Surrogate-model predictions

ML-predicted r2SCAN predicts that diffusion of interstitial Sn in 4H-SiC [No. 186] (2- charge state) has a migration barrier of 2.07 eV.